Surrogate-model predictions

diamond cubic Si in Fd-3m, Lu on Si's site next to interstitial K; estimated HSE06; binding energy of the complex for Lu_Si[1+] + Kᵢ[1+] → (Lu_Si-Kᵢ)[2+] (positive means attraction): 0.19 eV